Output of a DFT surrogate for possibly hypothetical materials

- CsTi6Bi3P2Rh in Pmc21: ML-DFT-r2SCAN resistivity × MFP along the best axis 21.6 ×10⁻¹⁶ Ω m²
- CaPt2Zn5 in Immm: ML-DFT-r2SCAN resistivity × MFP along the best axis 10.8 ×10⁻¹⁶ Ω m²
- Ni3V3Ba2 in Pmmm: ML-DFT-r2SCAN resistivity × MFP along the best axis 19.0 ×10⁻¹⁶ Ω m²
- Sr3Ta2Sb4 (strontium tantalum antimonide) in C2, monoclinic: ML-r2SCAN+rVV10 resistivity × MFP along the best axis 35.6 ×10⁻¹⁶ Ω m²
- Ba3CaNb5O12 (barium calcium niobium oxide) in C2/m, monoclinic: ML-DFT-r2SCAN resistivity × MFP along the best axis 23.1 ×10⁻¹⁶ Ω m²
- AlSn intermetallic in P-3m1, trigonal: ML-DFT-r2SCAN resistivity × MFP along the best axis 8.9 ×10⁻¹⁶ Ω m²
- U2Zn5Si3 in P4mm: ML-DFT-r2SCAN resistivity × MFP along the best axis 31.4 ×10⁻¹⁶ Ω m²
- Y3Pd4Ga2 intermetallic in C2/m, monoclinic: ML-DFT-r2SCAN resistivity × MFP along the best axis 11.1 ×10⁻¹⁶ Ω m²
- Co4 Ge5 Si2 in P2/m, monoclinic: ML-DFT-r2SCAN resistivity × MFP along the best axis 12.5 ×10⁻¹⁶ Ω m²
- LaMn2As3 (lanthanum manganese arsenide) in Cmcm, orthorhombic: ML-DFT-r2SCAN resistivity × MFP along the best axis 25.3 ×10⁻¹⁶ Ω m²
- Nb2 P2 Te4 V1 in P3m1, trigonal: ML-r2SCAN+rVV10 resistivity × MFP along the best axis 35.2 ×10⁻¹⁶ Ω m²
- Ta5Nb4Rh2 in P1: ML-DFT-r2SCAN resistivity × MFP along the best axis 11.8 ×10⁻¹⁶ Ω m²
- Mg2Pt4AlSn3 in P2/m: ML-DFT-r2SCAN resistivity × MFP along the best axis 12.5 ×10⁻¹⁶ Ω m²
- Sr2Zn6Sn3 intermetallic in P-62m, hexagonal: ML-DFT-r2SCAN resistivity × MFP along the best axis 21.1 ×10⁻¹⁶ Ω m²
- Y2Fe2Ni3B4 (yttrium iron nickel boride) in Fmmm, orthorhombic: ML-DFT-r2SCAN resistivity × MFP along the best axis 23.5 ×10⁻¹⁶ Ω m²
- Sr2NiAu3Si4 (strontium nickel gold silicide) in P-4m2, tetragonal: ML-DFT-r2SCAN resistivity × MFP along the best axis 10.7 ×10⁻¹⁶ Ω m²
- RhZnSi (rhodium zinc silicide) in P-1, triclinic: ML-DFT-r2SCAN resistivity × MFP along the best axis 22.8 ×10⁻¹⁶ Ω m²
- Rh2Fe intermetallic in Pnma, orthorhombic: ML-DFT-r2SCAN resistivity × MFP along the best axis 12.0 ×10⁻¹⁶ Ω m²
- Sc2Ni3AgAs4 (scandium nickel silver arsenide) in P-4m2, tetragonal: ML-DFT-r2SCAN resistivity × MFP along the best axis 17.9 ×10⁻¹⁶ Ω m²
- Fe1 Mg6 Mo1 Ru4 Si1 in Amm2, orthorhombic: ML-DFT-r2SCAN resistivity × MFP along the best axis 16.6 ×10⁻¹⁶ Ω m²
- Ba3Au2Bi4 intermetallic in C2/m, monoclinic: ML-r2SCAN+rVV10 resistivity × MFP along the best axis 37.6 ×10⁻¹⁶ Ω m²
- La2GaSb in Cmcm: ML-r2SCAN+rVV10 resistivity × MFP along the best axis 31.6 ×10⁻¹⁶ Ω m²
- Mg3Fe intermetallic in Cmmm, orthorhombic: ML-DFT-r2SCAN resistivity × MFP along the best axis 13.0 ×10⁻¹⁶ Ω m²
- IrIn5 intermetallic in I4/mcm, tetragonal: ML-DFT-r2SCAN resistivity × MFP along the best axis 19.8 ×10⁻¹⁶ Ω m²